| Formula | Symmetry | Theory | Remark | Result |
|---|---|---|---|---|
| F-43m CdS(110) on F-43m GaN(110) | - | ML-r2SCAN+rVV10 | this method failed a lab check | work of separation 1.0 J/m² |
| In2LaPt (0 1 0) surface | Cmcm, orthorhombic | ML-r²SCAN | - | work function 3.1 eV |
| AgZn/diamond(100) contact | - | ML-r2SCAN with HSE06 band edges | this method failed a lab check | electron barrier 4.6 eV |
| amorphous Na2O–SiO2–Ta2O5–WO3 (26.2 mol% Na2O, 46.8 mol% SiO2, 15.6 mol% Ta2O5, 11.3 mol% WO3) | - | ML-r²SCAN | a learned potential made the glass | static dielectric constant 8 |